Estimates for ideal, clean interfaces

Q: What does surrogate r2SCAN+rVV10 give for a Mn2Au (110) [I4/mmm]/germanium monosulfide (100) [Pnma] stack (remark: this method failed a lab check: work of separation)?
A: The W_sep is 1.09 J m⁻².

Q: What does surrogate r2SCAN+rVV10 give for a zirconium nitride (100) [Fm-3m]/dimolybdenum nitride (001) [I4_1/amd] stack?
A: The W_sep is 2.33 J m⁻².